# Machine-learning estimates (not first-principles results)

monoclinic Y2Pt2Ge (space group C2/c) was studied in ML-r²SCAN, where its estimated band gap equals 0.00 eV. orthorhombic Ag5VS4F2 (space group Amm2) was studied in ML-r²SCAN, where its estimated band gap equals 0.31 eV. Within ML-r2SCAN+rVV10, YHg2Te4 (space group R-3m) is found to have an estimated band gap of 0.00 eV. tetragonal Sr2ThB6C3 (space group I4_1/amd) was studied in ML-r²SCAN, where its estimated band gap equals 0.00 eV. Sc4Pd3Zn16 (space group P4/mmm) was studied in ML-PBEsol, where its estimated band gap equals 0.00 eV. orthorhombic HgScPS (space group Pmn2_1) was studied in ML-r²SCAN, where its estimated band gap equals 0.93 eV. orthorhombic NbRh (space group Cmcm) was studied in ML-r²SCAN, where its estimated band gap equals 0.00 eV. Within ML-r²SCAN, orthorhombic VTi2C2 (space group Fddd) is found to have an estimated band gap of 0.00 eV.